Surrogate-model predictions

ML-predicted r2SCAN+rVV10 gives trigonal La2O2S(01-11) with a cubic HoAuSn(110) overlayer a work of separation per unit area of 1.21 J/m².
ML-predicted r2SCAN+rVV10 gives Fm-3m PtSn2(111) on P63mc CdS(10-10) (remark: this method failed a lab check: work of separation) a work of separation per unit area of 0.64 J/m².
ML-predicted r2SCAN+rVV10 gives F-43m GaSb(111)A on R-3m RbSmSe2(0001) a work of separation per unit area of 0.3 J/m².
ML-predicted r2SCAN+rVV10 predicts that Be(0001) on RuO2(110) (rutile structure) (remark: this method has passed no lab check, and failed one on pairs that react) has an interface separation energy of 3.87 J/m².
ML-predicted r2SCAN+rVV10 predicts that cubic GaAs(111)A with a hexagonal Mo2GaC(0001) overlayer (remark: this method failed a lab check: work of separation) has a work of separation per unit area of 2.95 J/m².
ML-predicted r2SCAN+rVV10 predicts that rhombohedral Bi2Te3(0001) with a cubic YAg(111) overlayer (remark: this method failed a lab check: work of separation) has a work of separation per unit area of 2.31 J/m².
ML-predicted r2SCAN+rVV10 gives Al(111) in contact with Sn-terminated Zr2SnC(0001) (211 MAX structure) (remark: this method has passed no lab check, and failed one on pairs that react) an interface separation energy of 1.84 J/m².
ML-predicted r2SCAN+rVV10 gives cubic GaP(110) with an orthorhombic Ca2SnO4(111) overlayer a work of separation per unit area of 0.93 J/m².